Learned estimates of DFT results (not first-principles results).

junction between InAs0.4375P0.5625 and In0.25Ga0.75As0.4375Sb0.5625, pseudomorphic on InP(110) by ML-HSE06+SOC (remark: this method failed a lab check) -> valence band offset E_v(InAs0.4375P0.5625) − E_v(In0.25Ga0.75As0.4375Sb0.5625) -0.7 eV
Ni2Rh2O5 (C2/c, #15) by ML-r2SCAN+U (remark: without LO-TO splitting) -> highest optical phonon frequency at Γ 618 1/cm
EuIrAlSi (I4/mmm) by ML-r²SCAN -> enthalpy of formation -0.9 eV/atom
junction between PbHfO3 and LaAl0.25Sc0.75O3, pseudomorphic on PbSnO3(001) by an ML model of a dielectric-dependent hybrid+SOC (remark: this method failed a lab check) -> valence band offset E_v(PbHfO3) − E_v(LaAl0.25Sc0.75O3) 0.8 eV
Na3Ag3MnBr8 (R-3m, #166) by ML-r2SCAN+U+rVV10 -> predicted band-gap energy 2.7 eV
non-crystalline silicon yttrium oxynitride (Si0.74Y0.26O1.16N0.474) by ML-r²SCAN (remark: a learned potential made the glass) -> predicted band gap (tail states included) 3.7 eV
δ-NbN(100) deposited on Cu2ZnGeS4(001) by ML-r2SCAN+rVV10 with HSE06 band edges (remark: this method failed a lab check) -> electron barrier height 0.4 eV
F dissolved in Co (hcp) at 800 K by ML-r²SCAN -> ΔG_seg at grain boundaries -1.1 eV
non-crystalline Si0.52As0.31Se0.17 by ML-r2SCAN with HSE06's shift (remark: a learned potential made the glass; this method failed a lab check) -> predicted optical band gap (Tauc) 1.4 eV
NaSi6N4 (Cc, #9) by ML-r²SCAN -> m_e* 0.8 m0
Hf4NbN5(0001) surface (P-6m2, #187) by an ML model of the study of adsorption in HSE06 (starting from r2SCAN's structures) -> HSE06 adsorption energy of OH -2.5 eV
BGa3P4 (P-43m, #215), P(B) by ML-HSE (remark: further charges may be stable) -> (0/−1) defect level above the top of the valence band 1.9 eV
Si–a-Zr0.6Ta0.4O2.2 interface by ML-r2SCAN with hybrid band edges (remark: a learned potential made the glass; this method failed a lab check) -> conduction band offset E_c(Zr0.6Ta0.4O2.2) − E_c(Si) 0.9 eV
LuPO4(100) grown on CuGaS2(101) by ML-r2SCAN+rVV10 with HSE06 band edges -> valence band offset E_v(LuPO4) − E_v(CuGaS2) -3.6 eV
TmLiO2 (P63/mmc, #194) by ML-r2SCAN, quasi-harmonic to first order -> average linear CTE at 300 K (r2SCAN) 12 10⁻⁶/K
YTiSbO6 (P-31c, #163), at 300 K by ML-r²SCAN -> κ_lat without phonon-isotope scattering 8 W m⁻¹ K⁻¹
β-Ga2O3(010) contacted by Cr by ML-r²SCAN -> γ_int 1.9 J/m^2
Zr6FeAl2 on InGaAs2(110) by ML-r2SCAN with HSE06 band edges (remark: this method failed a lab check) -> electron barrier height -0.1 eV
K0.5Na0.5SbO3/KTa0.75Nb0.25O3 on SrTiO3(001) by an ML model of a dielectric-dependent hybrid+SOC (remark: this method failed a lab check) -> valence band offset E_v(K0.5Na0.5SbO3) − E_v(KTa0.75Nb0.25O3) -0.4 eV
non-crystalline B0.69Ta0.17Nb0.14Ox by ML-r²SCAN (remark: a learned potential made the glass) -> ε(0) 8
junction between In0.125Ga0.875As0.625P0.375 and In0.5625Al0.4375P, pseudomorphic on GaAs(001) by ML-HSE06+SOC (remark: this method failed a lab check) -> conduction band offset E_c(In0.5625Al0.4375P) − E_c(In0.125Ga0.875As0.625P0.375) 0.1 eV
LTB (Li2B4O7) (I41cd, #110), (112)-oriented surface, from the bulk band edges by ML-HSE -> ionisation energy 8.3 eV
clathrate-I Ba4Zn3Ge20 by ML-r²SCAN -> bulk modulus B_0 60 GPa
RbHS2O7 (P21/c, #14), V(S) (q = 0), S-rich by ML-r²SCAN -> ΔE_f 6.5 eV